Neural-network predictions for real and hypothetical materials (not simulated directly):

ML-DFT-HSE06 run on La8FeV7O32 (space group P1) finished: predicted E_gap = 2.64 eV
ML-DFT-r2SCAN run on Y6ZnSe4 (space group Cmcm) finished: plasma frequency ωp = 2.32 eV
ML-r²SCAN+U run on (VO)2Ti2O7 (space group Pbcn), at T = 300 K finished: isotopically pure κph = 3.3 W m-1 K-1
ML-DFT-r2SCAN run on Au2MnCu (space group Fm-3m) finished: K0 = 139 GPa
ML-DFT-r2SCAN run on NiPt4Al5 (space group P4/mmm) finished: predicted E_gap = 0.00 eV
ML-DFT-r2SCAN run on AcWN3 (space group R3c) finished: ε_elec from r2SCAN = 11.0
ML-RPBE run on (111)-oriented Y3Sc2SbAsSe2 surface (space group Pnma) finished: OOH adsorption energy (RPBE) = 1.35 eV
ML-r²SCAN+rVV10 run on P-4m2 AlInP2(112) [zincblende (110)] on Pbcn W2C(010), fit 3 (remark: this method failed a lab check) finished: work of interfacial separation = 2.92 J/m²
ML-DFT-r2SCAN run on LiBiS2 (space group R-3), (21-31) surface, from the bulk band edges finished: ionization potential = 5.24 eV
ML-r²SCAN+U run on (10-11)-oriented PbFe4O7 surface (space group P6_3/m), from the bulk band edges finished: ionization potential = 5.79 eV
ML-DFT-HSE06 run on Cr2GeF6 (space group Pa-3) finished: ΔEf = -2.44 eV per atom
ML-DFT-r2SCAN run on VSi2/GaP(110) stack finished: interface energy per unit area = 1.60 J/m²
ML-HSE06 + SOC run on In0.3125Ga0.6875As0.75Sb0.25/GaAs1−xSbx (x = 0.6875), strained to InAs0.6875P0.3125 (110) (remark: this method failed a lab check) finished: Ec(GaAs0.3125Sb0.6875) - Ec(In0.3125Ga0.6875As0.75Sb0.25) = 0.45 eV
ML-r²SCAN and r²SCAN+rVV10 run on Li3Mg2US6 (space group C2/m) finished: clamped-ion dielectric permittivity ε(∞) = 5.47
ML-DFT-r2SCAN run on NbRuCuIn (space group F-43m), (110) surface finished: work function = 4.54 eV
ML-r²SCAN with HSE06 band edges run on HfB2 on AlN(000-1) (remark: this method failed a lab check) finished: Ec − EF at the interface = 0.75 eV
ML-r²SCAN+rVV10 run on orthorhombic perovskite BaTiO3(100) with a cubic KBr(100) overlayer, fit 3 (remark: this method failed a lab check) finished: work of interfacial separation = 0.52 J/m²
ML-r²SCAN+rVV10 run on Sb (space group R-3m), Pt as a dilute alloying solute finished: heat of solution ΔH_sol from the pure element = 0.11 eV
ML-r²SCAN+rVV10 run on amorphous Ni36Ga34Ta30 oxide (remark: a learned potential made the glass) finished: E-modulus = 97 GPa
ML-DFT-HSE06 run on Cs2Cd2Po2S (space group C2/m) finished: clamped-ion dielectric permittivity ε(∞) = 5.73
ML-DFT-r2SCAN run on MoIr (space group Pmma), Mo and Ir on each other's sites, charge: 0 finished: antisite pair formation energy (nearby sites) = 1.04 eV
ML-DFT-r2SCAN run on AgCoTeF2 (space group P4/mmm) (remark: without LO-TO splitting) finished: highest Γ-point phonon frequency = 352 cm^-1
ML-DFT-r2SCAN run on (40-1)-oriented Sr6PrTi3Rh3O19 surface (space group C2/m) finished: work function = 4.60 eV
ML-DFT-r2SCAN run on Cr (space group P6_3/mmc), Mg as a dilute alloying solute finished: heat of solution ΔH_sol from the pure element = 1.23 eV